Ag$_{3}$HfInO$_{5}$ (P2$_{1}$/m) by ML-r2SCAN → formation energy -1.6 eV/atom
PbS$_{5}$U$_{2}$ (P2$_{1}$/c) by ML-r2SCAN → formation energy -1.6 eV/atom